Estimates, from a fitted model

# ML-estimated total thermal conductivity [W m⁻¹ K⁻¹]; ML-estimated Debye temperature [K]
Co8OsS8 | 5.2 410
KY(MoO4)2 | 3.06 321
Cr0.95W0.05OCl | 8.8 328
Te2Hg3Se | 0.88 141
CsBaF3 | 1.55 220
AgNaI2 | 0.351 121
LaPS3 | 1.32 260
MnP3 | 10.1 615
BaSi1.7Ge0.3 | 2.93 304
W0.92Mo0.08C | 91 663
YP0.06As0.94 | 4.27 349
K3Si2Bi3Pb4Se14 | 0.449 157
CuBTe2 | 9.7 280
SiBTe2AsO10 | 1.88 380
BaBi (Pbca, no. 61) | 1.30 139
MnTaSe3 | 2.76 193